Estimates for ideal, clean interfaces

estimated r2SCAN+rVV10 predicts that NbB₂(101̄1)/ThSe₂(101) (remark: this method failed a lab check: work of separation) has a work of separation of 0.94 J/m².

estimated r2SCAN+rVV10 gives P63/mmc Mo2GaC(0001) on Fd-3m MgCu2(100) a work of separation of 3.51 J/m².

estimated r2SCAN+rVV10 predicts that ScNbO₄(010)/BaWO₄(101) has a work of separation of 0.79 J/m².

estimated r2SCAN+rVV10 gives AlAs(111)A/NaTmS₂(0001) a work of separation of 0.78 J/m².

estimated r2SCAN+rVV10 predicts that Sn(110)/TmAu(110) has a work of separation of 1.93 J/m².

estimated r2SCAN+rVV10 predicts that LuN(100)/BaZrO₃(100) has a work of separation of 1.14 J/m².

estimated r2SCAN+rVV10 gives VB(010)/ThN(100) a work of separation of 2.53 J/m².

estimated r2SCAN+rVV10 gives I4/mmm TiGa3(112) on Pm-3n Nb3Sn(110) a work of separation of 4.2 J/m².

estimated r2SCAN+rVV10 gives NbC(100)/Bi₂O₂Se(103) (remark: this method failed a lab check: work of separation) a work of separation of 1.1 J/m².

estimated r2SCAN+rVV10 gives ScAlO₃(100)/AlF₃(101̄4) a work of separation of 2.87 J/m².

estimated r2SCAN+rVV10 gives Fm-3m Au(110) on C2/m Pt3Si(10-1) a work of separation of 2.7 J/m².

estimated r2SCAN+rVV10 predicts that Ac(100)/SiSe₂(010) (remark: this method failed a lab check: work of separation) has a work of separation of 1.22 J/m².